Estimated by a model fitted to DFT

| formula | theory | remark | work of separation [J m-2] |
|---|---|---|---|
| lithium niobite (0001) (P6$_{3}$/mmc) covered by KDyS$_{2}$(10$\bar{1}$1) (R$\bar{3}$m) | ML-estimated r²SCAN+rVV10 | - | 0.87 |
| P4/mmm TaRu(101) on Fm-3m Rb2S(110) | ML-estimated r²SCAN+rVV10 | this method failed a lab check: work of separation | 1.17 |
| aluminum(111) on an yttrium phosphate (100) substrate | ML-estimated r²SCAN+rVV10 | this method failed a lab check: a work of adhesion's change between two substrates | 0.6 |
| SiGe(110) (F$\bar{4}$3m) covered by hafnium diboride (0001) (P6/mmm) | ML-estimated r²SCAN+rVV10 | this method failed a lab check: work of separation | 3.99 |
| P-6m2 ZrTe(10-10) on P42/n Zr3Ge(100) | ML-estimated r²SCAN+rVV10 | - | 1.92 |
| zinc cyanamide (100) (I$\bar{4}$2d) covered by ruthenium dioxide (101) (P4$_{2}$/mnm) | ML-estimated r²SCAN+rVV10 | this method failed a lab check: work of separation | 0.87 |
| beryllium fluoride (10$\bar{1}$0) (P3$_{1}$21) covered by FeCo(110) (Pm$\bar{3}$m) | ML-estimated r²SCAN+rVV10 | this method failed a lab check: work of separation | 0.69 |
| hafnium oxide (11$\bar{1}$) (P2$_{1}$/c) covered by ruthenium diboride (110) (Pmmn) | ML-estimated r²SCAN+rVV10 | this method failed a lab check: work of separation | 1.46 |
| lead bromide (001) (Pnma) covered by tin dioxide (100) (P4$_{2}$/mnm) | ML-estimated r²SCAN+rVV10 | - | 0.43 |
| Im-3m Na(110) on Pca21 ZrO2(110) | ML-estimated r²SCAN+rVV10 | this method failed a lab check: work of separation | 0.9 |
| scandium antimonide (100) (Fm$\bar{3}$m) covered by niobium digermanide (10$\bar{1}$0) (P6$_{2}$22) | ML-estimated r²SCAN+rVV10 | - | 1.63 |
| dihafnium silicide (101) (I4/mcm) covered by NdZn(100) (Pm$\bar{3}$m) | ML-estimated r²SCAN+rVV10 | - | 2.9 |
| chromium antimonide (10$\bar{1}$0) (P6$_{3}$/mmc) covered by scandium diboride (10$\bar{1}$1) (P6/mmm) | ML-estimated r²SCAN+rVV10 | - | 1.93 |
| barium orthostannate (001) (I4/mmm) covered by ThNi$_{2}$(10$\bar{1}$1) (P6/mmm) | ML-estimated r²SCAN+rVV10 | this method failed a lab check: work of separation | 1.13 |
| technetium(10$\bar{1}$1) (P6$_{3}$/mmc) covered by Ru$_{2}$B$_{3}$(10$\bar{1}$1) (P6$_{3}$/mmc) | ML-estimated r²SCAN+rVV10 | - | 5.66 |
| tantalum(110) on a lithium metasilicate (100) substrate | ML-estimated r²SCAN+rVV10 | this method failed a lab check: a work of adhesion's change between two substrates | 0.81 |
| Co$_{2}$AlSi$_{2}$(01$\bar{1}$1) (P$\bar{3}$m1) covered by Cr$_{5}$B$_{3}$(001) (I4/mcm) | ML-estimated r²SCAN+rVV10 | - | 5.06 |
| Fm-3m Co(111) on Pm-3n W(111) | ML-estimated r²SCAN+rVV10 | - | 4.96 |
| AuSn(10$\bar{1}$1) (P6$_{3}$/mmc) covered by tungsten(110) (Im$\bar{3}$m) | ML-estimated r²SCAN+rVV10 | - | 3.03 |
| potassium uranate (001) (I4/mmm) covered by dimolybdenum nitride (001) (I4$_{1}$/amd) | ML-estimated r²SCAN+rVV10 | this method failed a lab check: work of separation | 0.96 |
| lead selenide (110) (Fm$\bar{3}$m) covered by lithium fluoride (100) (Fm$\bar{3}$m) | ML-estimated r²SCAN+rVV10 | - | 0.3 |
| SrSn(111) (Cmcm) covered by Pd$_{3}$Sn(100) (Pm$\bar{3}$m) | ML-estimated r²SCAN+rVV10 | - | 2.5 |
| TmIn$_{3}$(111) (Pm$\bar{3}$m) covered by Zr$_{3}$Al$_{3}$C$_{5}$(0001) (P6$_{3}$/mmc) | ML-estimated r²SCAN+rVV10 | - | 2.25 |
| molybdenum mononitride (10$\bar{1}$0) (P6$_{3}$mc) covered by Gd$_{2}$BiO$_{2}$(001) (I4/mmm) | ML-estimated r²SCAN+rVV10 | - | 2.78 |